The following values are all machine-learning estimates of the named functional's results, rather than calculations or measurements. Some random noise has been added.

Method: ML-predicted r2SCAN; property: best-site segregation energy; structure: the Si-on-Ge substitution located at the Ge(111)/Ag (fcc) boundary (remark: an idealized interface); value: 0.2 eV.
The segregation energy (energy change on moving the dopant from inside the semiconductor to its most stable interface site) obtained with ML-predicted r2SCAN for a single Zn atom replacing Ge where Ca5Ge3 meets Ge(001) (remark: an idealized interface) is -1.5 eV.
In this work, the interface segregation energy (lowest-energy interface site minus semiconductor bulk site) for an interstitial Nb atom at the interface between NbIr and Si(110) (remark: an idealized interface) at the ML-predicted r2SCAN level is about -1.8 eV.
Here the segregation energy (best interface site versus semiconductor bulk, negative values favour pile-up) for Zn on a host lattice site at the buried interface of Pt3In (relaxed from COD 9009698)-covered Si(001) (remark: an idealized interface) is given by ML-predicted r2SCAN as -2.0 eV.
Method: ML-predicted r2SCAN; property: segregation energy (final minus initial energy as the dopant leaves the semiconductor interior for the best interface site); structure: Se occupying one Si site at the Si(111) face beneath a layer of Pb (remark: an idealized interface); value: -2.3 eV.
If you need the segregation energy (energy change on moving the dopant from inside the semiconductor to its most stable interface site) for an extra W atom between lattice sites placed at the YRh (relaxed from COD 2310893)-on-Si(111) interface (remark: an idealized interface), ML-predicted r2SCAN gives -0.9 eV.
Based on ML-predicted r2SCAN, the segregation energy (energy change on moving the dopant from inside the semiconductor to its most stable interface site) for the Hf5Ga3/Si(001) heterointerface hosting one Co atom in an interstitial position (remark: an idealized interface) is estimated at -2.77 eV.
The dopant segregation energy (positive if the dopant prefers the semiconductor interior to every interface site) for B on a host lattice site sitting between the Sb film and the Ge(110) surface (remark: an idealized interface), according to ML-predicted r2SCAN, is -0.14 eV.
For the best-site segregation energy (interface minus semiconductor interior) of the CoSi/Si(111) interface with Sb occupying one Si site (remark: an idealized interface), ML-predicted r2SCAN yields -1.09 eV.
At the ML-predicted r2SCAN level, the segregation energy (minimum dopant energy over interface sites minus its energy within the semiconductor) for substitutional Mg on the Si site at the boundary between Si(110) and a film of NbGe2 (remark: an idealized interface) is -2.8 eV.
Evaluating the solute segregation energy (energy with the dopant at its preferred interface site less that with it in the semiconductor) for the As_Si substitutional defect at the plane of contact between amorphous Si0.9Ge0.1O2 and Si(001) (remark: an idealized interface; a learned potential made the glass) with ML-predicted r2SCAN gives -0.6 eV.
The short answer is that the ML-predicted r2SCAN segregation energy (dopant energy at the best interface site minus that inside the semiconductor) for the P-on-Ge substitution at the boundary between Ge(001) and a film of Cu (remark: an idealized interface) is about -1.07 eV.
In this work, the interface segregation energy (lowest-energy interface site minus semiconductor bulk site) for Al on a host lattice site where IrGa meets Si(110) (remark: an idealized interface) at the ML-predicted r2SCAN level is -2.5 eV.
As for the As-on-Si substitution sitting between the Zr5Ge3 film and the SiGe(110) surface (remark: an idealized interface), the energy of segregation (dopant at the optimal interface site minus dopant in the semiconductor) with ML-predicted r2SCAN comes out at -1.5 eV.
For reference, the ML-predicted r2SCAN best-site segregation energy for an interface between Gd3Si5 (AlB2 type with ordered vacancies) and SiGe(110) containing In substituting for Si (remark: an idealized interface) is -1.1 eV.
